| Crystal | Space group | Theory | Electronic permittivity by r2SCAN |
|---|---|---|---|
| Ca3La4O9 | R3 | ML-DFT (r2SCAN) | 3.89 |